Machine-learning estimates, not calculations

Task: estimate the estimated HSE06 result for the nearest-neighbour configuration of Sb occupying one Y site and the N_i defect in bixbyite Y2O3 (remark: shallow levels aren't counted).
Answer: location of ε(+4/+3) above the valence band edge 0.91 eV